Approximate values: calculated results with some random noise added.

As for wide sample 1 of the contact of amorphous Ti₀.₅₀Si₀.₅₀ on silicon with Si replaced by B at plane 5, site 8 (4 Si neighbours), the energy of segregation from the bulk with approximate r2SCAN (Ansatz, on VASP's structure) comes out at -0.5 eV.
Going by approximate HSE06 with spin–orbit coupling, the energy of segregation from the bulk for a substitutional boron impurity at the amorphous-Ti₀.₅₀Si₀.₅₀-on-Si contact (sample 7, atomic plane 2, Si site 4, first shell of 1 Ti and 4 Si) should be about -0.47 eV.
In the case of P for Si in the film (site 10, with 7 Ni and 2 Si as neighbours) at a contact of amorphous Ni0.50Si0.50 on Si, sample 3, the energy of segregation from the bulk from approximate HSE06 with spin–orbit coupling is -0.47 eV.
Based on approximate r2SCAN (VASP, relaxed), the energy of segregation from the bulk for B for Si in plane 2 (site 1, with 2 Ti and 4 Si as neighbours) at a contact of amorphous Ti0.50Si0.50 on Si, sample 9 is estimated at about -0.92 eV.
For B for Si in plane 2 (site 2, with 1 Ti and 3 Si as neighbours) at a contact of amorphous Ti0.50Si0.50 on Si, sample 16, we find the approximate r2SCAN (Ansatz, on VASP's structure) energy of segregation from the bulk to be -0.5 eV.
For a-Ni₀.₅₀Si₀.₅₀/Si interface model 3 with In_Si in plane 3 (site 2, 4 Si in the first shell), the energy of segregation from the bulk expected from approximate r2SCAN (VASP, relaxed, spin orbit: False) is about -0.12 eV.
System: a substitutional antimony impurity at the amorphous-Ti₀.₅₀Si₀.₅₀-on-Si contact (sample 9, atomic plane 2, Si site 2, first shell of 2 Ti and 4 Si); functional: approximate r2SCAN (VASP, relaxed, spin orbit: False); energy of segregation from the bulk: -0.24 eV.
In the case of wide sample 3 of the contact of amorphous Ti₀.₅₀Si₀.₅₀ on silicon with Si replaced by Sb at plane 5, site 3 (4 Si neighbours), the energy of segregation from the bulk from approximate r2SCAN (VASP, relaxed) is -0.02 eV.
We consider Sb_Ge at the a-Ti₀.₃₃(Si,Ge)0.67/Si₀.₅Ge₀.₅ contact (plane 2, site 3, 1 Ge + 3 Si neighbours, sample 1), for which the approximate r2SCAN (VASP, relaxed) energy of segregation from the bulk is about -0.70 eV.
The approximate r2SCAN (VASP, relaxed) functional places the energy of segregation from the bulk for the selenium dopant occupying germanium site 3 in atomic plane 1, surrounded by 4 Ti, 2 Ge and 1 Si atoms, in sample 4 of the interface between Si₀.₅Ge₀.₅ and amorphous Ti₀.₅₀(Si,Ge)0.50 at about -3.0 eV.
Within the approximate HSE06 with spin–orbit coupling approximation, the energy of segregation from the bulk for a-Ti₀.₅₀Si₀.₅₀/Si interface model 9 with B_Si in plane 4 (site 4, 4 Si in the first shell) takes the value -0.96 eV.
For substitutional P on Si site 2 (2 Ge and 2 Si neighbors) in layer 3 of the a-Ti₀.₅₀(Si,Ge)0.50/Si₀.₅Ge₀.₅ interface (sample 12), approximate r2SCAN (VASP, relaxed) gives the energy of segregation from the bulk as about -0.52 eV.
Within approximate r2SCAN (VASP, relaxed), the energy of segregation from the bulk for a substitutional carbon impurity at the amorphous-Ti₀.₆₂Si₀.₃₈-on-Si contact (sample 1, atomic plane 2, Si site 3, first shell of 1 Ti and 4 Si) comes to 0.6 eV.
The approximate r2SCAN (VASP, relaxed) prediction for the energy of segregation from the bulk of B for Si in the film (site 11, with 7 Ti and 2 Si as neighbours) at a contact of amorphous Ti0.50Si0.50 on Si, sample 7 is about -0.3 eV.
Within the approximate r2SCAN (VASP, relaxed) approximation, the energy of segregation from the bulk for a-Ni₀.₅₀Ge₀.₅₀/Ge interface model 1 with C_Ge in plane 3 (site 1, 4 Ge in the first shell) takes the value about 0.18 eV.
